Estimates for ideal, clean interfaces

cubic Nb3Sn(110)/tetragonal Fe2B(001) interface; surrogate r2SCAN+rVV10; work of separation 4.61 J/m²
tetragonal TaAs(001)/trigonal ZrTe2(0001) interface; surrogate r2SCAN+rVV10; work of separation 0.3 J/m²
HfGeO4(112)–Cr(110) interface; surrogate r2SCAN+rVV10 (remark: this method failed a lab check: a work of adhesion's change between two substrates); work of separation 2.78 J/m²
trigonal CaMg2Sb2(0001)/tetragonal MgSiAs2(110) interface; surrogate r2SCAN+rVV10; work of separation 0.73 J/m²
O-terminated PdCoO2(0001)–W(110) interface; surrogate r2SCAN+rVV10 (remark: this method has passed no lab check, and failed one on pairs that react); work of separation 4.35 J/m²
hexagonal BaAg5(0001)/hexagonal LaCu2(0001) interface; surrogate r2SCAN+rVV10; work of separation 2.08 J/m²
cubic HfIr3(100)/orthorhombic NaMgF3(101) interface; surrogate r2SCAN+rVV10 (remark: this method failed a lab check: work of separation); work of separation 1.55 J/m²
orthorhombic ZrPtGe(001)/tetragonal Sn(110) interface; surrogate r2SCAN+rVV10; work of separation 2.23 J/m²
Immm LiC(112) on P42/mnm NiF2(100); surrogate r2SCAN+rVV10; work of separation 0.7 J/m²
Sc2O3(110)–Ce(111) interface; surrogate r2SCAN+rVV10 (remark: this method failed a lab check: a work of adhesion's change between two substrates); work of separation 1.58 J/m²
monoclinic ZrSe3(001)/cubic Y2O3(110) interface; surrogate r2SCAN+rVV10; work of separation 0.53 J/m²
cubic Na(100)/orthorhombic ZrGe2(010) interface; surrogate r2SCAN+rVV10; work of separation 1.36 J/m²
cubic NaBr(100)/hexagonal LaSeF(10-14) interface; surrogate r2SCAN+rVV10; work of separation 0.45 J/m²
orthorhombic Ta3N5(001)/orthorhombic Si2N2O(100) interface; surrogate r2SCAN+rVV10; work of separation 1.77 J/m²
hexagonal Ti3Se4(10-10)/tetragonal Nb5Se4(100) interface; surrogate r2SCAN+rVV10; work of separation 1.56 J/m²
YAlO3(100)–Ti(0001) interface; surrogate r2SCAN+rVV10 (remark: this method failed a lab check: a work of adhesion's change between two substrates); work of separation 2.5 J/m²
cubic Au(111)/hexagonal C(0001) interface; surrogate r2SCAN+rVV10; work of separation 0.47 J/m²
P21/c Pd7Se2(100) on R-3m NaRhO2(0001); surrogate r2SCAN+rVV10 (remark: this method failed a lab check: work of separation); work of separation 1.14 J/m²
cubic Fe4N(100)/cubic ZnS(100) interface; surrogate r2SCAN+rVV10 (remark: this method failed a lab check: work of separation); work of separation 2.68 J/m²
orthorhombic YGe(010)/rhombohedral Sr2NI(0001) interface; surrogate r2SCAN+rVV10 (remark: this method failed a lab check: work of separation); work of separation 0.43 J/m²
orthorhombic Mo2C(101)/cubic GaSb(110) interface; surrogate r2SCAN+rVV10 (remark: this method failed a lab check: work of separation); work of separation 2.27 J/m²
hexagonal Ta5N6(0001)/cubic PtSn2(111) interface; surrogate r2SCAN+rVV10; work of separation 2.06 J/m²
Pm-3n Mo3Ga(110) on P42/mnm MoO2(100); surrogate r2SCAN+rVV10; work of separation 2.78 J/m²
cubic ScPd3(100)/cubic CdS(110) interface; surrogate r2SCAN+rVV10 (remark: this method failed a lab check: work of separation); work of separation 1.85 J/m²